Values estimated by a neural network (not calculations):

Q: What does ML-RPBE give for the (001) CoWB surface [C2/m]?
A: The E_ad of H using RPBE is -0.6 eV.

Q: What does ML-r²SCAN+rVV10 with HSE06 band edges give for the Sb (0001)/single-layer h-BN contact (remark: this method failed a lab check)?
A: The φ_Bn is 3.1 eV.